## SrH<sub>2</sub> (C2, #5), T = 300 K
ML-r2SCAN meta-GGA results
median phonon scattering time for heat-carrying modes: 13 ps

## NbHoRa<sub>2</sub>O<sub>6</sub> (P2<sub>1</sub>/c, #14), T = 300 K
ML-r2SCAN meta-GGA results
median phonon scattering time for heat-carrying modes: 3.3 ps

## Y<sub>2</sub>CsFr<sub>2</sub>Cl<sub>9</sub> (R-3c, #167), T = 300 K
ML-r2SCAN+rVV10 results
median phonon scattering time for heat-carrying modes: 3.7 ps

## BiCa<sub>3</sub>Li<sub>3</sub>I<sub>6</sub>O<sub>22</sub> (Pm, #6), T = 300 K
ML-r2SCAN meta-GGA results
median phonon scattering time for heat-carrying modes: 6 ps

## Cu<sub>2</sub>ZnF<sub>6</sub> (P-31m, #162), T = 300 K
ML-r2SCAN+U results
median phonon scattering time for heat-carrying modes: 3.8 ps

## Ga<sub>2</sub>CaBa<sub>2</sub>O<sub>6</sub> (I4/mmm, #139), T = 300 K
ML-r2SCAN meta-GGA results
median phonon scattering time for heat-carrying modes: 7 ps

## ScHS (P6<sub>3</sub>/mmc, #194), T = 300 K
ML-r2SCAN meta-GGA results
median phonon scattering time for heat-carrying modes: 7 ps

## BiYO<sub>2</sub>Te (I4mm, #107), T = 300 K
ML-r2SCAN meta-GGA results
median phonon scattering time for heat-carrying modes: 2.9 ps

## ErTl3Ga4O12 (Im-3, no. 204), for T = 300 K
ML-r2SCAN+U results
median phonon scattering time for heat-carrying modes: 7 ps

## ZnSr<sub>2</sub>As<sub>2</sub> (Ibam, #72), T = 300 K
ML-r2SCAN+rVV10 results
median phonon scattering time for heat-carrying modes: 9 ps

## spinel In<sub>2</sub>CoS<sub>4</sub>, T = 300 K
ML-r2SCAN meta-GGA results
median phonon scattering time for heat-carrying modes: 50 ps

## SrLaMgSiBiO<sub>7</sub> (P-1, #2), T = 300 K
ML-r2SCAN meta-GGA results
median phonon scattering time for heat-carrying modes: 7 ps